- Zr3Au (Immm, no. 71): ML-r²SCAN interband ε2 (0.75 eV) 58